ML estimates for materials that may not exist

ML-r²SCAN+U gives TlLaCoWO6 [P21] a d ln M/d ln V of 0.0. ML-r²SCAN predicts that Al6CoCu [I4/mmm, #139] has a d ln M/d ln V of 1.8. ML-r²SCAN+U gives Mn6Co4Si5O20 [P42/nnm, #134] a d ln M/d ln V of 0.1. ML-r²SCAN gives ZrMn5Hf7 [Cm, #8] a d ln M/d ln V of 1.7. ML-r²SCAN predicts that CrPt3Se6 [R-3, #148] has a d ln M/d ln V of 0.5. ML-r²SCAN gives Cr2IrBa2Si2 [Cmmm, #65] a d ln M/d ln V of 0.5. ML-r²SCAN+rVV10 gives NiY7Cl12 [R-3, #148] a d ln M/d ln V of 0.3. ML-r²SCAN+rVV10 predicts that Ce5Ga2Sb2 [Cmce, #64] has a d ln M/d ln V of 0.6. ML-r²SCAN predicts that NbCrFe2GeIr3 [I4/mmm] has a d ln M/d ln V of 1.0. ML-r²SCAN predicts that Gd3CdGaS7 [P63, #173] has a d ln M/d ln V of 0.0. ML-r²SCAN gives KFe12As6 [P-31m] a d ln M/d ln V of 0.6. ML-r²SCAN gives Hf2ZrIr [P4/mmm, #123] a d ln M/d ln V of 4.0. ML-r²SCAN predicts that Zr4MnCu [I422, #97] has a d ln M/d ln V of 1.4. ML-r²SCAN predicts that Ni2RhSe4 [Imma, #74] has a d ln M/d ln V of 7.0. ML-r²SCAN+U gives Sr2Fe2O7 [P-31m] a d ln M/d ln V of 0.6. ML-r²SCAN+U gives CaZrMo(PO4)3 [R3c, #161] a d ln M/d ln V of 0.0. ML-r²SCAN gives Hf4Zn2Fe3Pt5Au10 [P21/m, #11] a d ln M/d ln V of 0.5. ML-r²SCAN predicts that Cr2CoNi [P4/mmm, #123] has a d ln M/d ln V of 2.0. ML-r²SCAN predicts that ScTaMo2Pd12 [Pmc21, #26] has a d ln M/d ln V of 3.8. ML-r²SCAN+U predicts that Pb2VO4 [Cmce, #64] has a d ln M/d ln V of 0.1. ML-r²SCAN predicts that Sr2BiCoS5 [Cmc21] has a d ln M/d ln V of 0.2. ML-r²SCAN+U predicts that LaCr(PO4)2 [P-3m1, #164] has a d ln M/d ln V of 0.1. ML-r²SCAN predicts that CoNiPt2 [Cmmm, #65] has a d ln M/d ln V of 0.5. ML-r²SCAN gives TiCo2C [P4/nmm, #129] a d ln M/d ln V of 1.5. ML-r²SCAN predicts that BaRa2RuO5 [Immm, #71] has a d ln M/d ln V of 0.3. ML-r²SCAN+U gives Sr3Li2Ca3Ru2O12 [R-3c, #167] a d ln M/d ln V of 0.2. ML-r²SCAN gives Zr2Al3V2RePd [R-3m] a d ln M/d ln V of 3.2. ML-r²SCAN+U gives inverse trirutile Cr2TeO6 a d ln M/d ln V of 0.2. ML-r²SCAN gives V3Se3S [Cm, #8] a d ln M/d ln V of 0.6. ML-r²SCAN gives Zr2Sc2GaNiIr9Pb [I-4m2] a d ln M/d ln V of 2.1. ML-r²SCAN gives VRu2Zn [P4/mmm] a d ln M/d ln V of 7.1. ML-r²SCAN predicts that Ba4CoIn12 [Im-3m, #229] has a d ln M/d ln V of 2.1.